1. Ag2BaS2 (0001) [P-3m1] with a boron phosphide (110) [F-43m] overlayer: ML-r2SCAN+rVV10 with HSE06 band edges conduction offset (film less substrate) -0.36 eV
2. zinc oxide (10-10) [P63mc] with a gadolinium titanate (110) [Fd-3m] overlayer: ML-r2SCAN+rVV10 with HSE06 band edges (remark: 4f levels left out) conduction offset (film less substrate) 1.17 eV
3. SiGe (110) [F-43m] with a boron arsenide (110) [F-43m] overlayer: ML-r2SCAN+rVV10 with HSE06 band edges conduction offset (film less substrate) 0.63 eV
4. gallium nitride (11-20) [P63mc] with a silver bromide (100) [Fm-3m] overlayer: ML-r2SCAN+rVV10 with HSE06 band edges conduction offset (film less substrate) -1.03 eV
5. zinc selenide (100) [F-43m] with a silver metagermanate (001) [P212121] overlayer: ML-r2SCAN+rVV10 with HSE06 band edges conduction offset (film less substrate) -1.22 eV
6. F-43m ZnS(111)A on P-3m1 BaMg2Sb2(0001): ML-r2SCAN+rVV10 with HSE06 band edges conduction offset (film less substrate) 0.72 eV
7. germanium dioxide (100) [P42/mnm] with a barium titanate (010) [Amm2] overlayer: ML-r2SCAN+rVV10 with HSE06 band edges conduction offset (film less substrate) -0.05 eV
8. Fm-3m SrSe(100) on Fm-3m KI(100): ML-r2SCAN+rVV10 with HSE06 band edges conduction offset (film less substrate) -0.50 eV
9. silver selenate (011) [Fddd] with a chromium nitride (100) [Fm-3m] overlayer: ML-r2SCAN+rVV10 with HSE06 band edges conduction offset (film less substrate) 0.72 eV
10. copper indium telluride (110) [I-42d] with a hafnium disulfide (0001) [P-3m1] overlayer: ML-r2SCAN+rVV10 with HSE06 band edges conduction offset (film less substrate) -0.40 eV
11. R-3m CaCN2(01-12) on Pnnm FeAs2(010): ML-r2SCAN+rVV10 with HSE06 band edges conduction offset (film less substrate) 2.44 eV
12. strontium orthovanadate (0001) [R-3m] with a barium magnesium niobate (10-12) [P-3m1] overlayer: ML-r2SCAN+rVV10 with HSE06 band edges conduction offset (film less substrate) -0.51 eV
13. barium bismuthate (10-1) [C2/m] with a strontium fluoride (110) [Fm-3m] overlayer: ML-r2SCAN+rVV10 with HSE06 band edges conduction offset (film less substrate) 3.90 eV
14. I-42d ZnSiAs2(101) on Fm-3m BaO(100): ML-r2SCAN+rVV10 with HSE06 band edges conduction offset (film less substrate) -0.25 eV
15. copper gallium diselenide (103) [I-42d] with a Cu3AsS4 (010) [Pmn21] overlayer: ML-r2SCAN+rVV10 with HSE06 band edges conduction offset (film less substrate) -0.27 eV
16. platinum tetrafluoride (110) [Fdd2] with a LiAlGe (110) [F-43m] overlayer: ML-r2SCAN+rVV10 with HSE06 band edges conduction offset (film less substrate) -0.79 eV